Estimated by a model fitted to DFT

According to surrogate r2SCAN+rVV10, β-NaFeO2-type LiGaO₂(100) covered by Sb(0001) (remark: this method failed a lab check: a work of adhesion's change between two substrates) has a work of separation of 0.7 J/m².

According to surrogate r2SCAN+rVV10, Al(110) [Fm3̄m] covered by SrAg₅(101̄0) [P6/mmm] has a work of separation of 1.8 J/m².

According to surrogate r2SCAN+rVV10, P-3m1 Er2O2Se(0001) on I4/m Ga2Te5(121) has a work of separation of 0.5 J/m².

At the surrogate r2SCAN+rVV10 level, LuS(100) [Fm3̄m] covered by Zr₅Te₄(100) [I4/m] shows a work of separation of 0.6 J/m².

According to surrogate r2SCAN+rVV10, TiPtGe(110) [F4̄3m] covered by SrHCl(001) [P4/nmm] has a work of separation of 0.7 J/m².

According to surrogate r2SCAN+rVV10, PtAs₂(100) [Pa3̄] covered by Y₂C(0001) [R3̄m] (remark: this method failed a lab check: work of separation) has a work of separation of 3.1 J/m².

According to surrogate r2SCAN+rVV10, InGaN₂(010) [Pmc2₁] [wurtzite (10-10)] covered by C(0001) [P6₃/mmc] (remark: this method failed a lab check: work of separation) has a work of separation of 0.5 J/m².

At the surrogate r2SCAN+rVV10 level, ScGe(001) [Cmcm] covered by CuAl(101̄) [C2/m] shows a work of separation of 2.4 J/m².

According to surrogate r2SCAN+rVV10, I4/m Ti5Te4(110) on C2/c Nb2O5(100) (remark: this method failed a lab check: work of separation) has a work of separation of 0.8 J/m².

At the surrogate r2SCAN+rVV10 level, CoSi₂(110) [Fm3̄m] covered by Sr(0001) [P6₃/mmc] shows a work of separation of 2.3 J/m².

According to surrogate r2SCAN+rVV10, MgGeAs₂(110) [I4̄2d] covered by KLaTe₂(101̄4) [R3̄m] has a work of separation of 0.5 J/m².

At the surrogate r2SCAN+rVV10 level, Fd-3m HfW2(100) on R32 Ni3S2(10-11) shows a work of separation of 3.8 J/m².